Mn3H6Cl4F2 in Pba2 / ML-r2SCAN+U / predicted band gap 4.42 eV